Estimates, from a fitted model

For each compound: ML-estimated band gap energy [eV]; ML-estimated bulk modulus K [GPa]
Eu2Y2O5 | 2.3, 110
Sr2Zn0.41Ni0.59TeO6 | 3.8, 140
Mn0.77Ag0.23I | 3.2, 23
La2Mn2O7 | 1.7, 160
Gd0.8Y0.2AlO3 | 7.0, 200
SbZnOS0.9Se0.1 | 2.2, 40
AlH | 2.1, 38
Sr0.95Ba0.05O | 5.5, 90